Estimates for ideal, clean interfaces

We ran ML-predicted r²SCAN+rVV10 on a TaN(10-11) [P-62m]/cubic LaRu2(100) stack and found that its work of separation (WoS) is 3.4 J/m^2.
When P6322 BaAl2O4(10-10) on P42/mnm FeGa3(111) is calculated with ML-predicted r²SCAN+rVV10, the work of separation (WoS) is 1.28 J/m^2.
When a B2 HoRh(110)/orthorhombic TiSi(210) stack is calculated with ML-predicted r²SCAN+rVV10, the work of separation (WoS) is 2.81 J/m^2.
When a cubic LaMg2(110)/tetragonal FePt(001) stack is calculated with ML-predicted r²SCAN+rVV10, the work of separation (WoS) is 3.41 J/m^2.
When P212121 Ag2GeO3(001) on Fd-3m Y2Ti2O7(100) is calculated with ML-predicted r²SCAN+rVV10, the work of separation (WoS) is 1.42 J/m^2.
When a cubic Mo3Si(100)/hexagonal SrIn2P2(0001) stack is calculated with ML-predicted r²SCAN+rVV10 (remark: this method failed a lab check: work of separation), the work of separation (WoS) is 2.84 J/m^2.
When a hexagonal AuSn(0001)/cubic HfB12(100) stack is calculated with ML-predicted r²SCAN+rVV10, the work of separation (WoS) is 2.46 J/m^2.
We ran ML-predicted r²SCAN+rVV10 on a hexagonal LaGa2(0001)/tetragonal BaCu2O2(100) stack (remark: this method failed a lab check: work of separation) and found that its work of separation (WoS) is 1.64 J/m^2.
When Pt(001) on Si2N2O(010) (sinoite structure) is calculated with ML-predicted r²SCAN+rVV10 (remark: this method failed its lab check), the interfacial cleavage energy is 2.32 J/m^2.
When a CrB-type NiB(010)/hexagonal WC(10-11) stack is calculated with ML-predicted r²SCAN+rVV10, the work of separation (WoS) is 3.78 J/m^2.
When an orthorhombic AlGaN2(100) [wurtzite (11-20)]/orthorhombic LaGaO3(001) stack is calculated with ML-predicted r²SCAN+rVV10, the work of separation (WoS) is 2.24 J/m^2.
We ran ML-predicted r²SCAN+rVV10 on a hexagonal Nb3S4(10-10)/cubic SiGe(110) stack (remark: this method failed a lab check: work of separation) and found that its work of separation (WoS) is 1.71 J/m^2.
When Fm-3m VN(100) on I4/mcm V5Si3(110) is calculated with ML-predicted r²SCAN+rVV10, the work of separation (WoS) is 3.07 J/m^2.
We ran ML-predicted r²SCAN+rVV10 on a fcc Al(110)/hexagonal MoN(11-20) stack and found that its work of separation (WoS) is 3.3 J/m^2.
When P6/mmm VB2(10-11) on Pnma Ru4Si3(001) is calculated with ML-predicted r²SCAN+rVV10, the work of separation (WoS) is 3.49 J/m^2.
When a fcc Cu(110)/tetragonal Hf3Te2(001) stack is calculated with ML-predicted r²SCAN+rVV10, the work of separation (WoS) is 1.06 J/m^2.
We ran ML-predicted r²SCAN+rVV10 on an orthorhombic HfSi2(010)/rock-salt MgO(100) stack (remark: this method failed a lab check: work of separation) and found that its work of separation (WoS) is 0.71 J/m^2.
When an orthorhombic MgSiN2(100)/rhombohedral AgInO2(01-12) stack is calculated with ML-predicted r²SCAN+rVV10, the work of separation (WoS) is 1.74 J/m^2.
When a bcc Nb(100)/orthorhombic Cu2SnTe3(010) stack is calculated with ML-predicted r²SCAN+rVV10, the work of separation (WoS) is 2.94 J/m^2.
We ran ML-predicted r²SCAN+rVV10 on P63/mmc MoSe2(0001) on P-3m1 Ag2BaS2(0001) and found that its work of separation (WoS) is 0.5 J/m^2.
When Fm-3m ErAs(100) on P-4m2 AlInAs2(100) [zincblende (110)] is calculated with ML-predicted r²SCAN+rVV10 (remark: this method failed a lab check: work of separation), the work of separation (WoS) is 0.95 J/m^2.
When Fddd Ag2SeO4(001) on Pmc21 AlGaN2(010) [wurtzite (10-10)] is calculated with ML-predicted r²SCAN+rVV10, the work of separation (WoS) is 1.7 J/m^2.
We ran ML-predicted r²SCAN+rVV10 on Fe(110) on top of B-terminated NbB2(0001) (aluminium diboride structure) (remark: this method has passed no lab check, and failed one on pairs that react) and found that its interfacial cleavage energy is 4.7 J/m^2.
We ran ML-predicted r²SCAN+rVV10 on a hexagonal NiSb(10-10)/cubic HoTl(100) stack and found that its work of separation (WoS) is 2.59 J/m^2.
We ran ML-predicted r²SCAN+rVV10 on Zr(0001) on top of YAlO3(001) (orthorhombic perovskite structure) (remark: this method failed a lab check: a work of adhesion's change between two substrates) and found that its interfacial cleavage energy is 2.37 J/m^2.
When a tetragonal Pt3Ge(101)/fcc Al(100) stack is calculated with ML-predicted r²SCAN+rVV10, the work of separation (WoS) is 3.68 J/m^2.
When Ag(001) on ReO3(110) (rhenium trioxide structure) is calculated with ML-predicted r²SCAN+rVV10 (remark: this method has passed no lab check, and failed one on pairs that react), the interfacial cleavage energy is 0.77 J/m^2.
We ran ML-predicted r²SCAN+rVV10 on an α-Ti3SiC2(0001)/rhombohedral NaRhO2(0001) stack (remark: this method failed a lab check: work of separation) and found that its work of separation (WoS) is 1.19 J/m^2.
When a fcc Ag(110)/tetragonal Hf3Si2(110) stack is calculated with ML-predicted r²SCAN+rVV10, the work of separation (WoS) is 2.99 J/m^2.
We ran ML-predicted r²SCAN+rVV10 on an oP10-CrB4(100)/tetragonal NbPd3(001) stack and found that its work of separation (WoS) is 5.89 J/m^2.
We ran ML-predicted r²SCAN+rVV10 on a P-AuBr(001)/tetragonal BaTiO3(110) stack and found that its work of separation (WoS) is 0.28 J/m^2.
We ran ML-predicted r²SCAN+rVV10 on Pnma Co2Si(001) on I4/mmm HfH2(101) and found that its work of separation (WoS) is 3.04 J/m^2.